Approximate values from a learned model for real and hypothetical materials:

Task: estimate the ML-r2SCAN+rVV10 result for Ga2In2Mo3PdTe8 (P2).
Answer: rigidity modulus 21.0 GPa

Task: estimate the ML-r2SCAN meta-GGA result for CrMoO6 (Pmn21).
Answer: rigidity modulus 21.5 GPa

Task: estimate the ML-r2SCAN meta-GGA result for Fe3Re4Ru3Si10Ti2 (P-6m2).
Answer: rigidity modulus 118 GPa

Q: What does ML-DFT (PBEsol) give for Sc6Ag2BC (Fm-3m)?
A: The rigidity modulus is 60 GPa.

Task: estimate the ML-r2SCAN meta-GGA result for Al15Cu2La5Ti3 (I4mm).
Answer: rigidity modulus 54 GPa

Task: estimate the ML-r2SCAN+U result for ZnV3O(PO4)3 (P21).
Answer: rigidity modulus 54 GPa

Task: estimate the ML-r2SCAN meta-GGA result for B6C2Co4Fe6Y (Pmmm).
Answer: rigidity modulus 131 GPa

Task: estimate the ML-r2SCAN+rVV10 result for RhSc8Te2W (Pnma).
Answer: rigidity modulus 39.2 GPa